## LiTiCrSnTe6 [P1]
ML-HSE results
estimated energy band gap: 0.17 eV

## NiTiO3 [R-3], Mn on Ti's site
ML-r2SCAN with HSE06 band edges results
remark: further charges may be stable
transition level ε(0/+) measured from the VBM: 1.20 eV

## melt-quenched amorphous 81.8In2O3·9.1SnO2·9.1HfO2
ML-r2SCAN+rVV10 results
remark: a learned potential made the glass
formation energy: -1.90 eV atom⁻¹

## palladium tin phosphide PdSn4P2 [P2/m], (010) surface plane
ML-r2SCAN+rVV10 results
workfunction: 4.40 eV